Estimated by a model fitted to DFT

We ran ML-estimated r2SCAN+rVV10 on Pmmn Cu3Ge(001) on P4/nmm Ta2Se(001) and found that its ideal work of separation (W$_{sep}$) is 0.79 J/m².
We ran ML-estimated r2SCAN+rVV10 on tetragonal xenon difluoride (101) deposited on PbFCl-type NdSF (001) and found that its ideal work of separation (W$_{sep}$) is 0.68 J/m².
When face-centered cubic aluminum (110) deposited on hexagonal SrAgP (0001) is calculated with ML-estimated r2SCAN+rVV10 (remark: this method failed a lab check: work of separation), the ideal work of separation (W$_{sep}$) is 1.5 J/m².
We ran ML-estimated r2SCAN+rVV10 on C2/c ZnSiO3(100) on P-3c1 Mg4Nb2O9(0001) and found that its ideal work of separation (W$_{sep}$) is 2.27 J/m².
When Fd-3m ZrMo2(110) on F-43m BP(110) is calculated with ML-estimated r2SCAN+rVV10 (remark: this method failed a lab check: work of separation), the ideal work of separation (W$_{sep}$) is 3.91 J/m².
When the interface between lanthanum (111) and M′-fergusonite-structured yttrium tantalate (010) is calculated with ML-estimated r2SCAN+rVV10 (remark: this method failed a lab check: a work of adhesion's change between two substrates), the separation work is 1.22 J/m².
When P6/mmm LaCu2(10-11) on Pnma GeS(100) is calculated with ML-estimated r2SCAN+rVV10 (remark: this method failed a lab check: work of separation), the ideal work of separation (W$_{sep}$) is 1.38 J/m².
We ran ML-estimated r2SCAN+rVV10 on cubic calcium sulfide (100) deposited on tetragonal silver indium selenide (101) and found that its ideal work of separation (W$_{sep}$) is 0.4 J/m².